## tetragonal Ga3 O16 Tc2 V6 (P4mm, no. 99)
ML-r2SCAN results
shear modulus μ: 88 GPa